Machine-learning estimates for real and hypothetical materials.

We ran ML-r2SCAN on amorphous Sc26.8Si14.4O38.2N20.6 (remark: a learned potential made the glass) and found that its estimated gap with tail states is 3.05 eV.